Estimates for ideal, clean interfaces

cubic YNiSb(110) with a cubic GaP(110) overlayer by estimated r2SCAN+rVV10 => work per unit area to separate the interface into two free surfaces 1.5 J m-2